Approximate values from a learned model

monolayer SnS on In(101) by ML-r2SCAN+rVV10 with HSE06 band edges (remark: this method failed a lab check) -> E<sub>c</sub> − E<sub>F</sub> at the interface 0.76 eV
CsGdMnO<sub>3</sub> (space group No. 63) by ML-r2SCAN+U -> effective mass of a hole (m*<sub>h</sub>) 7.1 m_0